Estimated by a model fitted to DFT

1. monoclinic ZrO2, Mo interstitial in the +4 charge state: ML-estimated HSE06 diffusion barrier 2.21 eV